Approximate values from a learned model for real and hypothetical materials (not calculations)

TaNi12Si3 (Im-3m) by ML-DFT-r2SCAN → ωp 2.16 eV
La2NiPt3Ga2 (P3m1) by ML-DFT-r2SCAN → ωp 4.58 eV
Y3Pt4In2 (C2/m) by ML-DFT-r2SCAN → ωp 3.80 eV
Pt2SnGe (Pmmn) by ML-DFT-r2SCAN → ωp 6.35 eV